Q: What does ML-DFT (PBEsol) give for the (111) surface plane of Zn3W intermetallic (#225)?
A: The surface energy is 1.71 J/m^2.

Q: What does ML-DFT (r2SCAN) give for the (100) surface plane of MgCu intermetallic (#221)?
A: The surface energy is 1.34 J/m^2.